Every entry in this file is a machine-learned estimate of what the listed functional would return, not a calculated or measured result. Some random noise has been added.

The ML-estimated r²SCAN+rVV10 number for the relaxed separation energy per unit area of Co2Si-structured Ni2Si(210) coated with Ir(001), with H impurities at 1.4e15 cm⁻² at the boundary (remark: this method has passed no lab check, and failed one on pairs that react) is 2.7 J/m².
We report the ML-estimated r²SCAN interfacial work of separation (both surfaces relaxed, impurity retained by the one that binds it more strongly) for Ru(0001) deposited over an amount of B equivalent to 0.42 ML on delafossite-structured PdCoO2(01-12) (remark: not checked against measurements) as 2.35 J/m².
For the Pd(111)/spinel-structured MgAl2O4(001) boundary decorated with Cl impurities at 1.4e15 cm⁻² (remark: not checked against measurements), the relaxed work of separation (impurity left on the energetically preferred surface) at the ML-estimated r²SCAN level of theory is 0.0 J/m².
The film-substrate work of separation (including relaxation, with the impurity remaining on the surface where it is more stable) that ML-estimated r²SCAN assigns to the interface between Pb(111) and Sr-terminated cubic perovskite-structured SrVO3(001) containing F at a coverage of 0.67 ML (remark: not checked against measurements) is 0.4 J/m².
If ML-estimated r²SCAN is used for a layer of V(110) on a substrate of ZrO2(110) (polar orthorhombic hafnia type) with O at 2.7 atoms per nm² sandwiched between them (remark: not checked against measurements), the resulting relaxed work of separation (cost per unit area of detaching the film, with the impurity on the more favourable face) is 2.1 J/m².
With exchange and correlation described by ML-estimated r²SCAN, the relaxed work of adhesion for a layer of Ir(001) on a substrate of lithium niobate-structured LiTaO3(10-10) with 1.1e15 B atoms per square centimetre sandwiched between them (remark: not checked against measurements) is about 1.57 J/m².
ML-estimated r²SCAN predicts the relaxed work of adhesion for a film of Fe(110) on B-terminated aluminium diboride-structured TiB2(0001) with 9.5e14 atoms/cm² of F at the interface (remark: not checked against measurements) to be about 1.7 J/m².
The ML-estimated r²SCAN+rVV10 data give the relaxed work of separation for a layer of Bi(0001) on a substrate of W-terminated tungsten carbide-structured WC(0001) with 0.86 ML of N sandwiched between them (remark: this method has passed no lab check, and failed one on pairs that react) as about 0.82 J/m².
ML-estimated r²SCAN predicts the relaxed separation energy per unit area for CuAu(101) deposited over a sheet density of 8.1e14 B atoms per cm² on rutile-structured ZnF2(110) (remark: not checked against measurements) to be 0.50 J/m².
The ML-estimated r²SCAN+rVV10 prediction for the relaxed separation work of the interface between In(101) and VSi-terminated A15-structured V3Si(001) containing 1.3e15 atoms/cm² of Cl (remark: this method has passed no lab check, and failed one on pairs that react) is 1.20 J/m².
Within ML-estimated r²SCAN, the film-substrate work of separation (including relaxation, with the impurity remaining on the surface where it is more stable) for Ta(110) in contact with MoSi-terminated A15-structured Mo3Si(001) across an interface containing 4.2 C atoms per square nanometre (remark: not checked against measurements) comes to 3.70 J/m².
In the case of the In(101)/Mn5Si3-structured Ti5Si3(10-10) interface after the addition of 1.00 ML of B (remark: this method has passed no lab check, and failed one on pairs that react), the relaxed separation work from ML-estimated r²SCAN+rVV10 is 1.6 J/m².
ML-estimated r²SCAN+rVV10 puts the relaxed work of adhesion for Y(0001) bonded to Ta-terminated CuAl2-structured Ta2B(001) with 13.5 atoms/nm² of C in between (remark: this method has passed no lab check, and failed one on pairs that react) at about 4.2 J/m².
